Approximate values from a learned model for possibly hypothetical materials (not first-principles results):

We ran an ML model of the study of a defect (r²SCAN, against HSE06's band edges) on the point defect Ni_{i} in CaO (Fm-3m) (remark: further charges may be stable) and found that its ΔHf of the defect at EF = E_VBM + Eg/2 in its most favorable growth limit is 4.96 eV. We ran ML-r²SCAN on the (010) surface of Sr5Nb5S17 (Pnnm) and found that its WF is 4.26 eV. When La14Al5Zn6Pt9 (Pbcn) is calculated with ML-r²SCAN, the bulk elastic modulus is 73 GPa. We ran ML-HSE06+D3 on Ge7Se12Cl4 (I-4) and found that its estimated bandgap is 2.81 eV. When ZnSrBaN2 (P-1) is calculated with ML-r²SCAN+rVV10, the CBM effective mass is 0.68 m_e. We ran ML-r²SCAN with HSE06's shift on melt-quenched amorphous Sb0.53Te0.41Ge0.06 (remark: a learned potential made the glass; this method failed a lab check) and found that its estimated Tauc-plot optical bandgap is 0.38 eV. We ran ML-HSE06 on Sn2Li3SrF9 (P21/m) and found that its electronic dielectric constant is 2.58. When TaCo2Ga on BAs(110) is calculated with ML-r²SCAN, the interface energy is 1.89 J/m². We ran ML-r²SCAN+rVV10 with HSE06 band edges on monolayer SnO on Fe(110) (remark: this method failed a lab check) and found that its φBn is 1.66 eV. When Mn7SmO12 (Im-3) is calculated with ML-r²SCAN+U, the bulk elastic modulus is 199 GPa. When NiSmN2 (Amm2) is calculated with ML-r²SCAN, the resistivity ρ at 300 K is 65 μΩ·cm. When a (111)-oriented CuPdMgGe surface (F-43m) is calculated with ML-r²SCAN, the WF is 3.88 eV. We ran ML-r²SCAN+rVV10 with HSE06 band edges on the point defect V_{Ag} in ordered AgGaS0.5Se1.5 (Pm) (remark: further charges may be stable) and found that its transition level ε(0/1−) measured from the VBM is 0.09 eV. When the junction between LaIn0.25Ga0.75O3 and BaSnO3, strained to SrZrO3 (001) is calculated with an ML model of a dielectric-dependent hybrid+SOC (remark: this method failed a lab check), the conduction-band edge of BaSnO3 above that of LaGa0.75In0.25O3 is -2.47 eV. When the interface between CoGa3 and GaAs(001) is calculated with ML-r²SCAN with HSE06 band edges (remark: this method failed a lab check), the φBn is 0.62 eV. We ran an ML model of a dielectric-dependent hybrid+SOC on the junction between β-In0.5Al0.5GaO3 and β-Ga0.75Al1.25O3, strained to β-Al0.5In0.25Ga1.25O3 (010) (remark: this method failed a lab check) and found that its conduction-band edge of β-Al1.25Ga0.75O3 above that of β-Al0.5In0.5GaO3 is 1.35 eV. When Ni4Nb2ZrSi (R3m) is calculated with ML-GGA-PBEsol, the G-modulus is 87 GPa. When GeAsS3 (P43212) is calculated with ML-HSE06, the enthalpy of formation is -0.22 eV per atom. We ran ML-r²SCAN on Ba6MoAu3 (P21/c) and found that its ħω_p is 1.34 eV. We ran ML-r²SCAN on a (0001)-oriented CuHf4N2 surface (P63/mmc) and found that its WF is 4.48 eV. We ran ML-r²SCAN+rVV10 with HSE06 band edges on C2/c Li3TaO4(001) on F-43m AlP(110) and found that its valence-band edge of Li3TaO4 above that of AlP is -2.93 eV. When KYb(NH2)4 (C2/c) is calculated with ML-r²SCAN, the CBM effective mass is 33 m_e. When Gd on InGaAs2(110) is calculated with ML-r²SCAN, the interface energy is -3.56 J/m². When Pd3B(010) [Pnma] on a CdF2(110) [Fm-3m] substrate is calculated with ML-r²SCAN+rVV10 (remark: this method failed a lab check), the interface separation energy is 1.22 J/m². When P8Pt3Rh3 (P63) is calculated with ML-r²SCAN+rVV10, the estimated bandgap is 0.00 eV. We ran ML-r²SCAN+rVV10 with HSE06 band edges on Cu(100)/monolayer WSe2 (remark: this method failed a lab check) and found that its φBn is 0.71 eV. We ran ML-r²SCAN+rVV10 on ordered Mg0.5Zn0.5S (P3m1) and found that its bulk elastic modulus is 70 GPa. When TiGe15As16 (Im-3m) is calculated with ML-r²SCAN+rVV10, the estimated bandgap is 0.00 eV. When the (100) surface of MgMnFe7Ni5Te (Pmmn) is calculated with ML-GGA-PBEsol, the WF is 4.41 eV. We ran ML-HSE06 on Sr2GePbO5 (I-4m2) and found that its estimated bandgap is 3.81 eV. When PdLa2BaO5 (P4/mbm) is calculated with ML-r²SCAN, the enthalpy of formation is -2.89 eV per atom. We ran ML-RPBE on a (30-31)-oriented AlSc2Te surface (P63/mmc) and found that its energy of oxygen adsorption with the revised Perdew–Burke–Ernzerhof (RPBE) functional is -2.50 eV.